Provenance: each value below was estimated by a machine-learned model emulating the named method, and none was calculated or measured. Some random noise has been added.

Entry for the Sb_Si–Fe_i pair in zinc blende SiGe (an ordered alloy): ML-HSE06 hybrid DFT binding energy (positive if they attract) (between neutral defects) = about 0.7 eV.
The work of separation that ML-r2SCAN meta-GGA assigns to molybdenum (110) deposited over 12.4 F atoms per square nanometre on calcium oxide (110) (rock salt type) (remark: not checked against measurements) is about 1.36 J m⁻².
This section concerns the Ag_i defect where zirconium disilicide meets silicon (110) (remark: an idealized interface), whose best-site segregation energy in ML-r2SCAN meta-GGA is -2.36 eV.
Evaluating the interface segregation energy for one Ru atom in an interstitial position at the interface that silicon (001) forms with palladium (remark: an idealized interface) with ML-r2SCAN meta-GGA gives -1.5 eV.
According to ML-HSE06 hybrid DFT, the binding energy (positive if they attract) (between neutral defects) for B on Si's site next to interstitial Ni in diamond cubic Si (Fd-3m) equals about 1.1 eV.
Evaluating the segregation energy (dopant energy at the best interface site minus that inside the semiconductor) for an interface between a-Zr0.7La0.3O1.85 and silicon (001) containing Ge on the Si sublattice (remark: an idealized interface; a learned potential made the glass) with ML-r2SCAN meta-GGA gives about -0.12 eV.
Here the Eb for neutral defects (> 0 is attractive) for a chromium atom occupying a gallium lattice site paired with an aluminum atom occupying a gallium lattice site in GaP (gallium phosphide) is given by ML-HSE06 hybrid DFT as 0.4 eV.
Within the ML-r2SCAN meta-GGA approximation, the relaxed separation work for the rhenium (0001)/vanadium monoboride (111) (CrB type) stack with 2.9 atoms/nm² of Cl between the layers (remark: not checked against measurements) takes the value 1.8 J m⁻².
ML-HSE06 hybrid DFT predicts the binding energy (positive if they attract) (between neutral defects) for the vacancy–manganese complex (V$_{Sc}$–Mn$_{i}$) in cubic O$_{3}$Sc$_{2}$ to be about 8.7 eV.
The association energy (neutral defects, isolated defects minus complex) obtained with ML-HSE06 hybrid DFT for Mg on Si's site next to interstitial B in zinc-blende SiGe (F-43m, an ordered alloy) is about 2.42 eV.
For a pair of adjacent defects in single-layer molybdenum diselenide comprising Sb occupying one Se site and the W adatom, the pair stabilization energy (energy saved by combining two neutral defects into a neutral complex) at the ML-HSE06 hybrid DFT level of theory is about 1.0 eV.
